Estimates, from a fitted model

ML-estimated volume modulus [GPa]:
Sr2NiO2Na2Se2 (I4/mmm) 48
In6Zn3As2P6 66
MnLa2 31
NH4Be2AlO3F2 70
CaH4O6Te 56
Zn2SeO5 67
Hf3In4O12 190
Rb3Ni2O4 41
BaTe2O7 90
aluminium monotelluride 28
Zn0.74Fe0.18Mn0.032Mg0.048Al1.99O4 210
MnH8C2S2Cl2O4 (#14) 16
EuFe2As1.1P0.9 51
Ni2CaSb2 80
Mn2.11Cd0.89TeO6 140
Gd2As2Au2S11 40
FeLi2O3 (#12) 110
CrLa3O6 (#148) 130
CuAgN2 (#12) 66
Gd2HgSe4 60
MoVHf 170
EuTeF 53
Ru2NaAs2 70
In3LaN4 130
CaIr0.98Re0.02O3 180
BiNaGe2O6 65
W2ZnLa2Sr2O12 120
Mn0.976Fe0.011Ca0.003Mg0.001VO3 180
TlCa3Na3F10 52
Hf2Cd8Se13 (#15) 44
MoGe 200
HGaF4 29